Estimates, from a fitted model

# ML-estimated band gap [electron volts]; ML-estimated highest phonon frequency [THz]; ML-estimated static dielectric constant
CsAl0.3W1.7O6 is 3.45 31.0 19
Tb4In0.25Ga0.75SbS9 is 2.16 11.7 18
Sc0.9Dy0.1Al2F9 (No. 164) is 10.06 21.2 5.1
Ba2BAs2Cl is 1.61 29.7 12
B4MoSb4 is 0.86 19.9 17
Na1.4Ca1.6CdSb2 is 0.91 6.41 18
Cs0.06Rb0.94AuCl4 is 2.36 11.1 5.2
Cd0.97Zn0.03Te (No. 216) is 1.53 4.75 10